This document contains no calculations or measurements, only machine-learned estimates of what each named method would give. Some random noise has been added.

For the interfacial segregation energy (energy at the preferred interface site, taking the semiconductor interior as zero) of the Y3Si5 (AlB2 type with ordered vacancies)/SiGe(100) heterointerface hosting interstitial B (remark: an idealized interface), ML-estimated DFT-r2SCAN yields -3.59 eV.
Applied to a layer of Sn(100) on a substrate of V-terminated SrVO3(001) (cubic perovskite type) with 2.7e14 C atoms per square centimetre sandwiched between them (remark: not checked against measurements), ML-estimated DFT-r2SCAN gives the relaxed separation energy per unit area as 0.3 J/m^2.
ML-estimated DFT-HSE06 puts the association energy (neutral defects, energy cost of separating the pair) for As on S's site next to interstitial Mo in 2H-WS2 (P63/mmc) at about 2.0 eV.
Applied to the Rh(001)/Al2O3(0001) (corundum structure) junction incorporating 1.0e15 atoms/cm² of B (remark: not checked against measurements), ML-estimated DFT-r2SCAN gives the separation energy per unit area (after relaxation, impurity kept on the side that minimizes the energy) as 1.1 J/m^2.
Result for a vacancy of Ti next to interstitial vanadium in rutile TiO2 (P42/mnm), ML-estimated DFT-HSE06 level, binding energy (positive if they attract) (between neutral defects): 8.6 eV.
As for Ta(110) on Ti-terminated Ti5Si3(0001) (Mn5Si3 type) with H at 4.9 atoms per nm² between them (remark: this method has passed no lab check, and failed one on pairs that react), the relaxed film-substrate work of separation with ML-estimated r2SCAN+rVV10 comes out at 3.07 J/m^2.
